* cubic GaP(110) on tetragonal HfO2(001): ML-r²SCAN+rVV10 minimum interfacial distance 1.9 Å
* Pt9ZnIn2 (P4/mmm): ML-r²SCAN volume 16 A^3/atom
* Th2In7Si (P-4m2): ML-r²SCAN elastic constant C12 52 GPa
* C6H17Ag2N3O5S2 (P21): ML-r²SCAN+rVV10 shifted to the HSE06 gap ν_d 30
* YRhAgIn2 (P4/nmm): ML-r²SCAN solar-weighted absorptance of an optically thick sample 37 %
* La3PdIn3Ge2 (P-62m): ML-r²SCAN interband imaginary permittivity ε″ at 2 eV 23
* Sr2GaGeN (Cm), at T = 300 K: ML-r²SCAN+rVV10 lattice thermal conductivity κ_L for 100 nm grains 2.5 W/m·K
* ordered Ga0.5Al0.5P (R3m), Nd_Ga defect, Δμ at the growth limit of lowest defect ΔH_f: ML-r²SCAN with HSE06 band edges (remark: further charges may be stable) energy of formation for net charge 0 with the electron chemical potential at the VBM 2.6 eV
* ordered Zr2Al0.5Ga0.5 (I422): ML-r²SCAN S-wave velocity V_S 3.1 km s⁻¹
* CaNiMgP (P4/nmm): ML-r²SCAN current spin polarisation P 6 %
* PdPt6Si3 (P1): ML-r²SCAN interband imaginary permittivity ε″ at 0.75 eV 48
* FeSb3O7 (P21): ML-r²SCAN+rVV10 shifted to the HSE06 gap direct absorption coefficient at 589 nm 2 per μm
* YSc(BO3)2 (R-3): ML-r²SCAN ionic contribution to the dielectric constant 9
* SrCu2BiSb (P4/nmm): ML-r²SCAN+rVV10 interband imaginary permittivity ε″ at 1 eV 10
* YPa7O19 (P-6c2): ML-r²SCAN energy of cohesion 7.6 eV/atom
* BaSr6H2 (C2/m): ML-r²SCAN λ × ρ_0 47 ×10⁻¹⁶ Ω m²
* BaPt8 (I4/mmm): ML-r²SCAN A_U 0.6
* Cr9Pb2O15(CH3)2(BO3) (P-3): ML-r²SCAN+U+rVV10 energetic preference for ferromagnetism over the lowest-lying alternative ordering -61 meV per magnetic atom
* Al6Zn2GaSn3Rh6 (Cmmm): ML-r²SCAN elastic constant C44 54 GPa
* Y10Mg3Fe2Si15 (Fmmm): ML-r²SCAN density of states at the Fermi energy 0.33 per eV per atom
* Sc4SeSb3 (R-3m): ML-r²SCAN+rVV10 speed of sound (longitudinal) 4.9 km s⁻¹
* Cu2HgSiS4 (Pc): ML-r²SCAN vibrational free energy at 600 K -141 meV atom⁻¹
* Cs5OBrCl2 (Immm): ML-r²SCAN + SOC spin-splitting energy ΔE (CB) 0 meV
* MnAsPd2O8 (I-4m2): ML-r²SCAN+U mass density 6.2 g/cm3